These calculated values have been blurred a little, so none is exact

[approximate HSE06] monoclinic hafnia, scandium-for-hafnium substitution complexed with a tantalum-for-hafnium substitution (ScHf–TaHf): binding energy (positive if they attract) (Sc_Hf(-1) + Ta_Hf(-1) → Sc_Hf–Ta_Hf(-2)) = -0.65 eV